Surrogate-model predictions

{"compound": "hexagonal boron nitride", "system": "Fe incorporated on the B sublattice complexed with Si incorporated on the N sublattice (Fe_B–Si_N)", "method": "ML-estimated DFT-HSE06", "remark": "shallow levels aren't counted", "(+2/+1) charge transition level above the VBM [eV]": 0.86}
{"compound": "cubic Y2O3", "space_group": "Ia-3", "system": "S on O's site next to interstitial F", "method": "ML-DFT-HSE06", "binding energy (isolated defects minus complex) for S_O^•• + F_i^× ⇌ (S_O–F_i)^•• [eV]": 2.08}
{"compound": "theta-aluminium oxide", "system": "interstitial H complexed with interstitial Li (H_i–Li_i)", "method": "ML-DFT-HSE06", "remark": "shallow levels aren't counted", "(+2/0) charge transition level above the VBM [eV]": 3.65}
{"compound": "monoclinic HfO2", "space_group": "P21/c", "system": "Be on Hf's site next to interstitial O", "method": "ML-estimated DFT-HSE06", "remark": "shallow levels aren't counted", "(0/-1) charge transition level above the VBM [eV]": 1.87}
{"compound": "α-quartz silicon(IV) oxide", "system": "Pd interstitial migration, q = +2", "method": "surrogate DFT-r2SCAN", "migration barrier [eV]": 0.51}
{"compound": "zinc-blende SiGe", "system": "B incorporated on the Si sublattice complexed with interstitial Cu (B_Si–Cu_i), atomically ordered alloy", "method": "ML-DFT-HSE06", "binding energy (isolated defects minus complex) for B_Si′ + Cu_i^• ⇌ (B_Si–Cu_i)^× [eV]": 0.55}
{"compound": "wurtzite gallium mononitride", "system": "interstitial Cr complexed with a Ga self-interstitial (Cr_i–Ga_i)", "method": "ML-DFT-HSE06", "remark": "shallow levels aren't counted", "(+1/0) charge transition level above the VBM [eV]": 3.06}
{"compound": "wurtzite beryllium monoxide", "space_group": "P6_3mc", "system": "Cu incorporated on the Be sublattice complexed with Nb incorporated on the Be sublattice (Cu_Be–Nb_Be)", "method": "ML-estimated DFT-HSE06", "remark": "shallow levels aren't counted", "(-3/-4) charge transition level above the VBM [eV]": 9.52}
{"compound": "InGaZnO4", "space_group": "P2/m", "system": "Al on Zn's site next to Y on Zn's site, an ordered alloy", "method": "ML-DFT-HSE06", "binding energy (isolated defects minus complex) for Al_Zn^• + Y_Zn^• ⇌ (Al_Zn–Y_Zn)^•• [eV]": -0.25}
{"compound": "β-trisilicon tetranitride", "system": "B incorporated on the Si sublattice complexed with Re incorporated on the Si sublattice (B_Si–Re_Si)", "method": "ML-predicted DFT-HSE06", "remark": "shallow levels aren't counted", "(+1/0) charge transition level above the VBM [eV]": 1.55}
{"compound": "4H-carborundum", "space_group": "P6_3mc", "system": "Fe incorporated on the C sublattice complexed with vanadium incorporated on the Si sublattice", "method": "ML-estimated DFT-HSE06", "binding energy (isolated defects minus complex) for p-type limit, E_F = E_v [eV]": 0.28}
{"compound": "monoclinic zirconium oxide", "space_group": "P2_1/c", "system": "Cl incorporated on the O sublattice complexed with Re incorporated on the Zr sublattice (Cl_O–Re_Zr)", "method": "surrogate DFT-HSE06", "binding energy (isolated defects minus complex) for E_F = E_v + E_g/2 [eV]": -0.14}
{"compound": "zinc-blende boron monoarsenide", "system": "Mn interstitial migration, q = +2", "method": "estimated DFT-HSE06", "migration barrier [eV]": 1.9}
{"compound": "diamond-cubic Ge", "space_group": "Fd-3m", "system": "S on Ge's site next to interstitial Ni", "method": "ML-estimated DFT-HSE06", "binding energy (isolated defects minus complex) for S_Ge^• + Ni_i^× ⇌ (S_Ge–Ni_i)^• [eV]": 0.26}
{"compound": "hafnium zirconate", "space_group": "Pc", "system": "Te incorporated on the O sublattice complexed with Y incorporated on the Zr sublattice (Te_O–Y_Zr), atomically ordered alloy", "method": "ML-estimated DFT-HSE06", "binding energy (isolated defects minus complex) for Fermi level at the host's own trapped hole's level [eV]": 1.3}
{"compound": "tetragonal strontium titanium oxide", "system": "Al interstitial migration, q = +3", "method": "ML-DFT-r2SCAN", "migration barrier [eV]": 0.81}